{"compound": "tetragonal DyTiPb", "space_group": "P4/nmm", "system": "(103) face", "method": "ML-r2SCAN", "work function φ [eV]": 3.81}
{"compound": "hexagonal TaGa6Ag2As3", "space_group": "P6/mmm", "system": "(0001) face", "method": "ML-r²SCAN+rVV10", "work function φ [eV]": 4.33}